Approximate values from a learned model (not calculations)

With ML-HSE06 with spin–orbit coupling, we obtain for a CdS/InAs heterostructure grown on In0.1875Al0.8125Sb(001) (remark: this method failed a lab check) a valence-band offset (CdS minus InAs) of -1.1 eV.

With ML-r²SCAN, we obtain for Be in the W matrix (T = 400 K) a ΔG_seg (bulk → GB) of -1.8 eV.